ML-r2SCAN+rVV10 predicts that BiIn₂O₂F₅ (Pnma) has a formation energy of -2.4 eV per atom.
ML-r²SCAN gives Ag₂FeO₂ (R3̄m) an estimated band gap of 0.0 eV.
ML-r²SCAN predicts that the (10-11) surface of Re2NC (P-6m2) has a surface energy of 3.3 J/m².
ML-r2SCAN with HSE06's shift predicts that melt-quenched amorphous Y–Si–O–N (36.1 at.% Y, 4.5 at.% Si, 52.3 at.% O and 7.1 at.% N) (remark: a learned potential made the glass; this method failed a lab check) has an estimated Tauc gap of 4.0 eV.
ML-r²SCAN predicts that the HfSiO₄/Al₃Ti interface (remark: a learned potential made the glass; this method failed a lab check) has an effective work function of 3.9 eV.
ML-r2SCAN+rVV10 predicts that a dilute Cu solute in Bi (R-3m) has a heat of solution from its element of 1.6 eV.
ML-r2SCAN+rVV10 gives NiAl(110) on top of NaTaO₃(010) (remark: this method failed a lab check) a work of separation of 0.7 J/m².
ML-r2SCAN with HSE06 band edges predicts that As replacing Ge in Ba₆SrGe(BO₃)₆ (R3̄) (remark: further charges may be stable) has a transition level above valence band (+1/0) of 3.3 eV.
ML-r2SCAN+rVV10 with HSE06 band edges gives a hexagonal WS₂(0001)/cubic SrF₂(110) junction a valence offset (film less substrate) of 3.4 eV.
ML-r2SCAN+rVV10 with HSE06 band edges predicts that Mg(0001) on top of PbF₂(111) has an electron barrier of 1.5 eV.
ML-r²SCAN gives MoIrRh (P2₁/m) a mean linear thermal expansion at 300 K of 7 ppm/K.
ML-r2SCAN+rVV10 with HSE06 band edges predicts that cubic VH₂(111) on a tetragonal AlInP₂(112) [zincblende (110)] substrate (remark: this method failed a lab check) has an electron barrier of 0.8 eV.
ML-r²SCAN gives Ba2HoRuO6 (Fm-3m) an electron effective mass of 0.8 electron masses.
ML-RPBE predicts that the (201) surface of TiCuNi6Pt4 (C2/m) has an adsorption energy of OH by RPBE of -0.5 eV.
ML-r2SCAN+rVV10 predicts that KLiTlCl₃ (P2₁/m) has an electron effective mass of 1.0 electron masses.
ML-r2SCAN+rVV10 with HSE06 band edges gives a half-Heusler DyNiSb(110)/hexagonal AlN(101̄0) junction (remark: 4f levels left out) a valence offset (film less substrate) of 2.9 eV.
ML-r2SCAN with HSE06's shift predicts that non-crystalline Te-Ba-O (cation ratio Te:Ba = 75:25) (remark: a learned potential made the glass; this method failed a lab check) has an estimated Tauc gap of 3.7 eV.
ML-r²SCAN gives YTa₄Mn₅ (P4/mmm) a plasma frequency of 3.3 eV.
ML-r²SCAN predicts that LaAu₅ (I4₁/a) has a phonon-limited resistivity at 300 K of 35 μΩ cm.
ML-HSE06 gives a N antisite on the vanadium site in Mg₂AlVN₄ (P1̄) (remark: further charges may be stable) a transition level above valence band (0/-1) of 2.5 eV.
ML-r2SCAN+rVV10 predicts that amorphous In61Ga21Sn18 oxide (remark: a learned potential made the glass) has a density of 6.5 g/cm³.
ML-r2SCAN+rVV10 predicts that hexagonal BeO(112̄0)/cubic InP(110) (remark: this method failed a lab check) has a work of separation of 0.3 J/m².
ML-r2SCAN+rVV10 predicts that Tl₂USnTe₄ (P2/m) has a shear modulus of 17 GPa.
ML-r2SCAN+rVV10 gives Na4GeSe4·14H2O (C2) a hole mass of 13 m_e.